Learned estimates of DFT results (not first-principles results).

Formula, Symmetry, Case, Method, Remark, Result
Ba2HgTe3, Pnma, "Te vacancy, in the growth that favours it most", ML-r²SCAN+rVV10 with HSE06 band edges, further charges may be stable, defect formation energy E^f for a mid-gap Fermi level 1.24 eV
SrCa5O6, C2/m, "F on O's site, in the growth that favours it most", ML-r²SCAN with HSE06 band edges, further charges may be stable, defect formation energy E^f for a mid-gap Fermi level -0.89 eV
Rb2GeO3, #36, "Rb vacancy defect (VRb), in the growth limit that most favours this defect", ML-r²SCAN with HSE06 band edges, further charges may be stable, defect formation energy E^f for a mid-gap Fermi level 0.53 eV
Ca2SrO3, #164, "Sr self-interstitial (Sr_i), in the growth limit that most favours this defect", ML-r²SCAN with HSE06 band edges, further charges may be stable, defect formation energy E^f for a mid-gap Fermi level 4.11 eV
α-bismuth niobate, -, Zr on the Nb site (ZrNb), "an ML model of the study of a defect (r²SCAN, against HSE06's band edges)", further charges may be stable, ΔE_f of the defect at midgap under optimal growth conditions for its formation -0.23 eV
MnBS2, I-42d, "Mn vacancy, in the growth that favours it most", ML-r²SCAN with HSE06 band edges, further charges may be stable, defect formation energy E^f for a mid-gap Fermi level 0.42 eV
K2HgPt(CN)6·2H2O, P21/c, O vacancy, "an ML model of the study of a defect (r²SCAN+rVV10, against HSE06's band edges)", further charges may be stable, ΔE_f of the defect at midgap under optimal growth conditions for its formation 1.54 eV
CuCdGaS3, #8, "H interstitial defect (H_i), in the growth limit that most favours this defect", ML-r²SCAN with HSE06 band edges, further charges may be stable, defect formation energy E^f for a mid-gap Fermi level 1.52 eV
Rb3GePSe7, #2, "F on the Se site (FSe), in the growth limit that most favours this defect", ML-r²SCAN+rVV10 with HSE06 band edges, further charges may be stable, defect formation energy E^f for a mid-gap Fermi level 1.09 eV
La3Ga5O12, Ia-3d, Dy on Ga's site, "an ML model of the study of a defect (r²SCAN, against HSE06's band edges)", further charges may be stable, ΔE_f of the defect at midgap under optimal growth conditions for its formation 0.70 eV
scandium oxide (Sc2O3), #62, "O vacancy defect (VO), in the growth limit that most favours this defect", ML-r²SCAN with HSE06 band edges, further charges may be stable, defect formation energy E^f for a mid-gap Fermi level -2.55 eV
BiSb3Te6, #166, H interstitial defect (H_i), "an ML model of the study of a defect (r²SCAN+rVV10, against HSE06's band edges)", further charges may be stable, ΔE_f of the defect at midgap under optimal growth conditions for its formation 1.69 eV
Pm2Zr2O7 pyrochlore, -, "antisite Pm on the Zr sublattice (PmZr), in the growth limit that most favours this defect", ML-r²SCAN with HSE06 band edges, further charges may be stable, defect formation energy E^f for a mid-gap Fermi level 0.27 eV
Ga2GeTe, #122, "Co on the Ga site (CoGa), in the growth limit that most favours this defect", ML-r²SCAN+rVV10 with HSE06 band edges, further charges may be stable, defect formation energy E^f for a mid-gap Fermi level 2.11 eV
scandium(III) telluride (Sc2Te3), #70, H interstitial defect (H_i), "an ML model of the study of a defect (r²SCAN+rVV10, against HSE06's band edges)", further charges may be stable, ΔE_f of the defect at midgap under optimal growth conditions for its formation 1.75 eV
Sr2TlSiP, #11, "La on the Sr site (LaSr), in the growth limit that most favours this defect", ML-r²SCAN+rVV10 with HSE06 band edges, further charges may be stable, defect formation energy E^f for a mid-gap Fermi level 0.31 eV
K2HgGeTe2Se2, #5, "Te vacancy defect (VTe), in the growth limit that most favours this defect", ML-r²SCAN+rVV10 with HSE06 band edges, further charges may be stable, defect formation energy E^f for a mid-gap Fermi level 1.04 eV
Ca2ZrO4, #139, "antisite Ca on the Zr sublattice (CaZr), in the growth limit that most favours this defect", ML-r²SCAN with HSE06 band edges, further charges may be stable, defect formation energy E^f for a mid-gap Fermi level 0.45 eV
Ag6SiO4(SO4), #141, H interstitial defect (H_i), "an ML model of the study of a defect (r²SCAN, against HSE06's band edges)", further charges may be stable, ΔE_f of the defect at midgap under optimal growth conditions for its formation 1.10 eV
Cu2ZnGeS4, I-42m, "S vacancy, in the growth that favours it most", ML-r²SCAN with HSE06 band edges, further charges may be stable, defect formation energy E^f for a mid-gap Fermi level 1.56 eV
BaSc2(SeO3)4, P-1, "Sc on Ba's site, in the growth that favours it most", ML-r²SCAN with HSE06 band edges, further charges may be stable, defect formation energy E^f for a mid-gap Fermi level 2.71 eV
yttrium tungstate (Y2W3O12), #60, Cu interstitial defect (Cu_i), "an ML model of the study of a defect (r²SCAN, against HSE06's band edges)", further charges may be stable, ΔE_f of the defect at midgap under optimal growth conditions for its formation 1.08 eV
tricalcium tungstate (Ca3WO6), #148, "N on the O site (NO), in the growth limit that most favours this defect", ML-r²SCAN with HSE06 band edges, further charges may be stable, defect formation energy E^f for a mid-gap Fermi level 2.11 eV
SiAsTe3, R-3, "Ba on Te's site, in the growth that favours it most", ML-r²SCAN+rVV10 with HSE06 band edges, further charges may be stable, defect formation energy E^f for a mid-gap Fermi level 2.48 eV